crystal; space group; method; remark; result
86ZrO2-14SiO2 glass (mol%); -; ML-r2SCAN+rVV10; a learned potential made the glass; Young's modulus (Y) 129 GPa
BiRh4Sb3Sr2; P-4m2; ML-r2SCAN meta-GGA; -; predicted bandgap 0.00 eV